Properties predicted by machine learning for known or invented materials (not calculations)

When NiTlNaF6 (P-31c) is calculated with ML-r²SCAN+U, the hole mass is 23.3 m_e. We ran ML-r2SCAN on Y6In2CuPtO15 (C2) and found that its hole mass is 10.7 m_e. When ZnBa3ON2 (P4/mmm) is calculated with ML-r2SCAN, the hole mass is 0.89 m_e. We ran ML-r²SCAN+rVV10 on Pt2ZnMgS4 (P-4m2) and found that its hole mass is 1.08 m_e.